Machine-learning estimates, not calculations

Crystal & Space group & Case & Method & Remark & Result \\
\hline
La2O3 & P-3m1 & Br migration by the interstitial mechanism, hexagonal, charge -1 & estimated hybrid DFT (HSE06) & - & migration barrier 0.78 eV \\
m-ZrO2 & - & Te-Mg pair (Te_{O}–Mg_{Zr}) & surrogate hybrid DFT (HSE06) & - & binding energy for (Mg_{Zr}-Te_{O})⁺⁴ formed from Mg_{Zr}⁰ + Te_{O}⁺⁴ (energy released on pairing) 3.72 eV \\
zinc oxide ZnO & - & V_{Zn}-mediated Ni_{Zn} diffusion, charge state 0 & estimated hybrid DFT (HSE06) & - & migration barrier 1.37 eV \\
β-Ga2O3 & C2/m & Nb on Ga's site next to S on O's site & surrogate hybrid DFT (HSE06) & - & binding energy for (Nb_{Ga}-S_{O})⁺⁴ formed from Nb_{Ga}⁺² + S_{O}⁺² (energy released on pairing) -1.13 eV \\
alpha-quartz SiO2 & P3221 & F on O's site next to interstitial Cu & estimated hybrid DFT (HSE06) & shallow levels aren't counted & (+2/+3) charge transition level above the VBM 0.61 eV \\
alpha-Al2O3 & R-3c & P on O's site next to interstitial Cr & estimated hybrid DFT (HSE06) & - & binding energy for neutral pair from neutral constituents (energy released on pairing) 3.09 eV \\
Si & - & Fe-C pair (Fe_{i}–C_{i}) & ML-hybrid DFT (HSE06) & - & binding energy for (C_{i}-Fe_{i})⁰ formed from C_{i}⁰ + Fe_{i}⁰ (energy released on pairing) 1.5 eV \\
indium phosphide InP & - & Ni interstitial migration, charge state +1 & ML-predicted DFT (r2SCAN) & - & migration barrier 0.56 eV \\
gallium nitride GaN & - & Te-Mn pair (Te_{N}–Mn_{Ga}) & estimated hybrid DFT (HSE06) & - & binding energy for (Mn_{Ga}-Te_{N})⁺¹ formed from Mn_{Ga}⁰ + Te_{N}⁺¹ (energy released on pairing) 0.98 eV \\
cubic BAs & F-43m & interstitial Cl next to interstitial H & ML-predicted hybrid DFT (HSE06) & - & binding energy for neutral pair from neutral constituents (energy released on pairing) 1.67 eV \\
cubic scandium oxide Sc2O3 & Ia-3 & V_{Sc}-mediated W_{Sc} diffusion, bixbyite, charge state -2 & estimated DFT (r2SCAN) & - & migration barrier 3.31 eV \\
cubic Y2O3 & - & As-Al pair (As_{O}–Al_{Y}) & estimated hybrid DFT (HSE06) & - & binding energy for (Al_{Y}-As_{O})⁻¹ formed from Al_{Y}⁰ + As_{O}⁻¹ (energy released on pairing) 1.17 eV \\
cubic cobalt silicide CoSi2 & Fm-3m & V_{Si}-mediated Ga_{Si} diffusion, fluorite-type & surrogate DFT (r2SCAN) & - & migration barrier 1.92 eV \\
GeO2 & P42/mnm & P migration by the interstitial mechanism, rutile, charge +1 & surrogate hybrid DFT (HSE06) & - & migration barrier 1.51 eV \\
2H-WSe2 & - & Ti-P pair (Ti_{W}–P_{Se}) & ML-estimated hybrid DFT (HSE06) & - & binding energy for Fermi energy at the valence band edge (energy released on pairing) 0.2 eV \\
HfO2 & Pca21 & C on Hf's site next to interstitial Na & ML-estimated hybrid DFT (HSE06) & - & binding energy for Fermi energy at mid-gap (energy released on pairing) 1.11 eV \\